Estimates, from a fitted model

Columns: ML-estimated elastic constant C33 [GPa]; ML-estimated atomic volume [Å³]; ML-estimated polycrystalline Young's modulus [GPa]; ML-estimated Debye temperature Θ_D [K]
YCoSi | 124 17.05 160 408
Mg0.92Mn0.08O2H2 | 52 8.17 80 568
BiOBr0.06Cl0.94 | 64 18.84 69 199
Y₂CoGe₂Rh₄ | 243 16.32 180 326
Ti₀.₀₅Ge₀.₉₅O₂ | 185 12.08 140 498
Sr₃Ce₂MnO₉ | 224 14.09 160 419
CaIF | 20.7 25.0 36 207
NdHoGa | 88 26.9 74 215
CaSnF₆ | 44.3 17.77 32 259
SrCS₃ | 57 22.0 37 264
AgCS₂ | 42.7 18.85 25 182